Properties predicted by machine learning for real and hypothetical materials

- TiSe15 (space group Pmmm): ML-r2SCAN V/N 28 Å³/atom